# Approximate values from a learned model for materials that may not exist (not first-principles results)

With ML-r²SCAN+rVV10, we obtain for CaPd4Sb8Y3 in P4/nmm a g(EF) of 0.413 per eV per atom. With ML-r²SCAN, we obtain for NiPd4Sb2Si2Tm in Cmcm a g(EF) of 0.352 per eV per atom. With ML-r²SCAN, we obtain for Ag4CoFe4GeV10 in P4/mmm a g(EF) of 0.73 per eV per atom. Calculations on Fr2Pu3S6 in C2/m with ML-r²SCAN+rVV10 yield a g(EF) of 0.617 per eV per atom. With ML-r²SCAN, we obtain for AuTc5Zr6 in Immm a g(EF) of 0.504 per eV per atom. Calculations on Sr2Ga3Ge in Fmmm with ML-r²SCAN yield a g(EF) of 0.222 per eV per atom. Calculations on Cr6MgNi27Pd3V3 in I4/mmm with ML-r²SCAN yield a g(EF) of 0.84 per eV per atom. Calculations on Al2HgS3 in P-3m1 with ML-r²SCAN yield a g(EF) of 0.072 per eV per atom.